# A fitted model's guesses for known or invented materials (not calculations)

Calculations on BaSrSc2V4O16 [I-4] with ML-r2SCAN meta-GGA yield a heat of formation of -2.9 eV per atom.
Calculations on the (110) cubic PaPt surface [No. 221] with ML-DFT (PBEsol) yield a work function of 3.2 eV.
With ML-r²SCAN+rVV10 with HSE06 band edges, we obtain for single-layer BiOBr/graphite (remark: this method failed a lab check) an E<sub>c</sub> − E<sub>F</sub> at the interface of -0.2 eV.
With ML-HSE06 + SOC, we obtain for a Ge<sub>0.75</sub>Si<sub>0.25</sub>/Ge<sub>0.65625</sub>Si<sub>0.34375</sub> heterostructure on a (001) Si substrate (remark: this method failed a lab check) a valence band step from Si<sub>0.34375</sub>Ge<sub>0.65625</sub> to Si<sub>0.25</sub>Ge<sub>0.75</sub> of 0.1 eV.
With an ML model of the study of adsorption in HSE06+D4 (starting from r²SCAN's structures), we obtain for the (100) surface of HfCr2O8 [P213] an E<sub>ads</sub> of H<sub>2</sub>O (HSE06+D4) of -1.3 eV.
Calculations on FePd(001)/Mg<sub>3</sub>NF<sub>3</sub>(100) with ML-r²SCAN+rVV10 (remark: this method failed a lab check) yield a work of separation of 1.3 J m-2.
With ML-r²SCAN+rVV10, we obtain for I41md TaAs(001) on I41/amd CaCrO4(101) (remark: this method failed a lab check) a work of separation of 3.2 J m-2.
With ML-r2SCAN meta-GGA, we obtain for TiCu2Hg2 [I4/mmm] a heat of formation of 0.0 eV per atom.
Calculations on TiAl(101) on HfN(110) (rock salt structure) with ML-r²SCAN+rVV10 (remark: this method failed a lab check) yield a work of separation of 3.5 J m-2.
Calculations on single-layer MoSSe (S side down)/TiS<sub>2</sub> with ML-r²SCAN+rVV10 with HSE06 band edges (remark: this method failed a lab check) yield an E<sub>c</sub> − E<sub>F</sub> at the interface of 1.4 eV.
Calculations on tetragonal iron(III) arsenate [No. 109] with ML-r²SCAN, quasi-harmonic to first order yield a direction-averaged linear expansion coefficient α<sub>L</sub>(300 K) computed with the r2SCAN functional of 7 ×10⁻⁶ K⁻¹.
With ML-r2SCAN meta-GGA, we obtain for tetragonal SrZn<sub>2</sub>Ir<sub>2</sub> [No. 139] a heat of formation of -0.3 eV per atom.
Calculations on the (101) tetragonal calcium carbodiimide surface [No. 122] with ML-r²SCAN+rVV10 yield an ionization energy of 4.6 eV.
Calculations on TlVMoO6 [P-1] with ML-DFT (PBEsol) yield a G-modulus of 18 GPa.
With ML-r2SCAN meta-GGA, we obtain for orthorhombic LiIO<sub>2</sub>F<sub>2</sub> [No. 63] an ε<sub>s</sub> of 8.
Calculations on the (001) tetragonal PtAgGa<sub>4</sub> surface [No. 123] with ML-r2SCAN meta-GGA yield a work function of 4.1 eV.
Calculations on glassy In<sub>2</sub>O<sub>3</sub>–SnO<sub>2</sub>–Al<sub>2</sub>O<sub>3</sub>–SiO<sub>2</sub> (22.8 mol% In<sub>2</sub>O<sub>3</sub>, 35.9 mol% SnO<sub>2</sub>, 15.2 mol% Al<sub>2</sub>O<sub>3</sub>, 26.2 mol% SiO<sub>2</sub>) with ML-r²SCAN+rVV10 (remark: a learned potential made the glass) yield a density ρ of 5.2 g/cc.
With ML-r²SCAN+rVV10, we obtain for glassy SiO<sub>2</sub>-GeO<sub>2</sub> (molar ratio 81:19) (remark: a learned potential made the glass) a tensile modulus of 63 GPa.
Calculations on MgNiIr [Imma] with ML-r2SCAN meta-GGA yield a heat of formation of -0.3 eV per atom.
Calculations on LaMg3As3 [Pnnm] (temperature: 300) with ML-r2SCAN meta-GGA yield a mean κ<sub>lat</sub> at room temperature with no phonon–isotope scattering (r2SCAN phonon BTE) of 2.7 W/(m K).
Calculations on non-crystalline In<sub>62</sub>Ge<sub>27</sub>Ba<sub>11</sub> with ML-r²SCAN with HSE06's shift (remark: a learned potential made the glass; this method failed a lab check) yield a predicted Tauc gap energy E<sub>T</sub> of 0.8 eV.
With ML-HSE06 + SOC, we obtain for a Ga<sub>0.125</sub>In<sub>0.875</sub>As/Al<sub>0.4375</sub>In<sub>0.5625</sub>P heterostructure on a (001) In<sub>0.375</sub>Ga<sub>0.625</sub>As substrate (remark: this method failed a lab check) a valence band step from In<sub>0.5625</sub>Al<sub>0.4375</sub>P to In<sub>0.875</sub>Ga<sub>0.125</sub>As of 0.8 eV.
Calculations on the (11-1) monoclinic HgHF<sub>3</sub> surface [No. 14] (from the bulk band edges) with ML-HSE06 hybrid DFT yield an ionization energy of 9.5 eV.
With ML-r²SCAN and HSE06, we obtain for monoclinic Cu<sub>2</sub>Sc<sub>2</sub>Sn<sub>4</sub>O<sub>13</sub> [No. 11] an electronic dielectric constant of 4.0.
With ML-r²SCAN+rVV10 with HSE06 band edges, we obtain for monolayer WSi2N4 on Sn(101) (remark: this method failed a lab check) an E<sub>c</sub> − E<sub>F</sub> at the interface of 1.1 eV.
With ML-r2SCAN meta-GGA, we obtain for the (001) orthorhombic Mn<sub>6</sub>AlGeIr<sub>8</sub> surface [No. 42] a surface energy σ of 2.2 J m-2.
With ML-r2SCAN meta-GGA, we obtain for tetragonal Ca<sub>4</sub>HfPd<sub>5</sub> [No. 123] a heat of formation of -0.7 eV per atom.
With ML-HSEsol, we obtain for tetragonal GeHgNa2O4 [I-4] a heat of formation of -1.5 eV per atom.
With ML-r2SCAN meta-GGA, we obtain for Nb2MnPt3 [Cmmm] a bulk modulus B<sub>0</sub> of 220 GPa.
With ML-HSE06 hybrid DFT, we obtain for tetragonal Ca<sub>2</sub>SrSb<sub>2</sub> [No. 123] a predicted E<sub>gap</sub> of 0.7 eV.
Calculations on a P interstitial (P<sub>i</sub>) in chalcopyrite BeGeP<sub>2</sub> with ML-r²SCAN with HSE06 band edges (remark: further charges may be stable) yield a (+1/0) charge transition level above the VBM of 0.8 eV.
Calculations on orthorhombic Ni<sub>2</sub>PdNb [No. 63] with ML-r2SCAN meta-GGA yield a plasma frequency of 3.4 eV.